Formula  Symmetry  Theory  Magnetic moment [μ_B/atom]
K2CaCr3F12  C2/m  ML-r²SCAN+U  0.478
Al2InGaSe6  P-4  ML-r²SCANh  0.000